Surrogate-model predictions

| Crystal | Space group | Case | Method | Migration barrier [eV] |
|---|---|---|---|---|
| yttrium oxyfluoride | R-3m, #166 | migration of the Hf interstitial, rhombohedral, +4 charge state | ML-estimated DFT (r2SCAN) | 2.43 |
| tungsten disulfide | P63/mmc, #194 | migration of the Se interstitial, bulk 2H, neutral | ML-estimated DFT (r2SCAN) | 0.97 |
| TiO2 | P42/mnm | Fe migration by the vacancy mechanism, rutile, on Ti's site, paired with a vacancy of Ti, charge 0 | estimated DFT (r2SCAN) | 1.85 |
| hafnia | Pca21, #29 | migration of the Fe interstitial, polar orthorhombic, +3 charge state | ML-estimated DFT (r2SCAN) | 2.71 |
| lanthana | P-3m1, #164 | migration of the Bi interstitial, hexagonal, +5 charge state | ML-DFT (r2SCAN) | 1.8 |
| cobalt disilicide | Fm-3m, #225 | vacancy-mediated Nb diffusion on the Si sublattice, fluorite-type | surrogate DFT (r2SCAN) | 2.11 |
| gallium antimonide | F-43m, #216 | vacancy-mediated Si diffusion on the Ga sublattice, zinc-blende, -2 charge state | ML-predicted DFT (r2SCAN) | 1.83 |
| LAO | R-3c, #167 | migration of the Be interstitial, rhombohedral, +2 charge state | ML-estimated hybrid DFT (HSE06) | 1.24 |
| niobium | Im-3m, #229 | migration of the He interstitial, bcc | ML-predicted DFT (r2SCAN) | 0.11 |
| gallium arsenide | F-43m, #216 | migration of the Zr interstitial, zinc-blende, neutral | surrogate DFT (r2SCAN) | 1.68 |
| silicon | Fd-3m, #227 | migration of the Au interstitial, diamond-cubic, -1 charge state | ML-predicted DFT (r2SCAN) | 0.51 |
| SiC | P63mc | Na migration by the vacancy mechanism, 4H, on Si's site, paired with a vacancy of Si, charge +1 | ML-estimated DFT (r2SCAN) | 4.85 |
| gallium nitride | P63mc, #186 | migration of the Ta interstitial, wurtzite, neutral | ML-predicted hybrid DFT (HSE06) | 1.55 |
| aluminum oxide | R-3c, #167 | migration of the Sr interstitial, corundum, +2 charge state | ML-predicted DFT (r2SCAN) | 3.02 |
| InGaAs2 | P-4m2, #115 | migration of the Sn interstitial, ordered zinc-blende, neutral | surrogate DFT (r2SCAN) | 0.58 |
| indium(III) oxide | Ia-3, #206 | migration of the Ni interstitial, bixbyite, +3 charge state | ML-estimated hybrid DFT (HSE06) | 1.12 |